Task: estimate the ML-r2SCAN result for La$_{8}$YAg$_{2}$ [Cm].
Answer: min. plasma freq. 1.70 eV

Task: estimate the ML-r2SCAN result for Ti$_{4}$CuCoC$_{2}$ [P$\bar{6}$m2].
Answer: min. plasma freq. 1.59 eV

Task: estimate the ML-r2SCAN+rVV10 result for Ba$_{3}$Y$_{4}$Ge$_{4}$ [Immm].
Answer: min. plasma freq. 1.03 eV

Task: estimate the ML-r2SCAN+rVV10 result for Cs$_{3}$Ag$_{2}$PdCl$_{9}$ [P$\bar{3}$m1].
Answer: min. plasma freq. 1.41 eV

Q: What does ML-r2SCAN give for La2Co3AlSn4 [P-4m2]?
A: The min. plasma freq. is 1.56 eV.

Task: estimate the ML-r2SCAN result for Ca$_{3}$PtAl$_{5}$ [P$\bar{6}$2m].
Answer: min. plasma freq. 3.57 eV

Q: What does ML-r2SCAN give for Tb$_{3}$Sc$_{13}$In$_{5}$Ni$_{6}$ [P4/mmm]?
A: The min. plasma freq. is 1.27 eV.

Q: What does ML-r2SCAN give for Ba$_{2}$Ni$_{3}$CuP$_{4}$ [P312]?
A: The min. plasma freq. is 1.87 eV.

Q: What does ML-r2SCAN give for AlCu$_{2}$Ag$_{8}$ [C2/m]?
A: The min. plasma freq. is 7.25 eV.

Task: estimate the ML-r2SCAN result for Sc$_{2}$MoAu [Pmm2].
Answer: min. plasma freq. 3.17 eV

Task: estimate the ML-r2SCAN result for Mn$_{3}$PtAg [Cmcm].
Answer: min. plasma freq. 2.60 eV

Task: estimate the ML-r2SCAN result for HfCu2Sn2 [P4/nmm].
Answer: min. plasma freq. 2.13 eV

Q: What does ML-r2SCAN+rVV10 give for Ba$_{4}$OI$_{4}$ [C2/m]?
A: The min. plasma freq. is 0.75 eV.

Q: What does ML-r2SCAN give for LaPt$_{2}$Zn$_{5}$ [Immm]?
A: The min. plasma freq. is 4.45 eV.

Q: What does ML-r2SCAN give for Sc$_{3}$CuAl$_{3}$Ge$_{2}$ [P$\bar{6}$2m]?
A: The min. plasma freq. is 3.06 eV.

Task: estimate the ML-r2SCAN result for CoTeS$_{2}$ [R$\bar{3}$m].
Answer: min. plasma freq. 1.73 eV

Task: estimate the ML-r2SCAN result for Ba$_{3}$In$_{2}$Ga$_{2}$ [P$\bar{6}$m2].
Answer: min. plasma freq. 1.24 eV

Q: What does ML-r2SCAN give for Cr$_{3}$Cu$_{2}$SnPbSe$_{11}$ [P4mm]?
A: The min. plasma freq. is 1.04 eV.

Q: What does ML-r2SCAN give for SrCu$_{6}$Ag$_{4}$ [P$\bar{6}$m2]?
A: The min. plasma freq. is 5.09 eV.

Q: What does ML-r2SCAN give for Th$_{2}$IrPdCu$_{2}$Si$_{2}$ [P$\bar{4}$m2]?
A: The min. plasma freq. is 2.97 eV.

Task: estimate the ML-r2SCAN result for Hf$_{30}$AlSi$_{33}$Rh$_{4}$ [Cmcm].
Answer: min. plasma freq. 1.72 eV

Q: What does ML-r2SCAN give for O6I5 [C2/m]?
A: The min. plasma freq. is 0.04 eV.

Task: estimate the ML-r2SCAN result for SrLaAg4 [Immm].
Answer: min. plasma freq. 3.46 eV

Task: estimate the ML-r2SCAN result for Y$_{43}$Ti$_{7}$Al$_{7}$Zn$_{4}$Ag$_{2}$ [P4/mmm].
Answer: min. plasma freq. 0.93 eV

Task: estimate the ML-r2SCAN result for Y$_{5}$Ni$_{2}$ [C2/c].
Answer: min. plasma freq. 1.56 eV

Q: What does ML-r2SCAN give for Pr$_{4}$NiGe [C2/c]?
A: The min. plasma freq. is 1.77 eV.

Q: What does ML-r2SCAN give for As$_{2}$Se [C2/m]?
A: The min. plasma freq. is 2.21 eV.

Q: What does ML-r2SCAN give for Ba$_{3}$Pd$_{4}$Mg$_{7}$ [C2/m]?
A: The min. plasma freq. is 2.69 eV.

Q: What does ML-r2SCAN give for Mg$_{8}$Zn$_{3}$GaAu$_{8}$ [P3m1]?
A: The min. plasma freq. is 5.09 eV.

Q: What does ML-r2SCAN give for Sr$_{15}$Zr$_{4}$Sc$_{5}$In$_{4}$Sn$_{12}$ [P$\bar{6}$m2]?
A: The min. plasma freq. is 0.51 eV.

Task: estimate the ML-r2SCAN result for AgAl$_{2}$ [I4/mcm].
Answer: min. plasma freq. 7.93 eV

Task: estimate the ML-r2SCAN result for Sc$_{3}$Pt$_{4}$P$_{4}$ [Immm].
Answer: min. plasma freq. 1.97 eV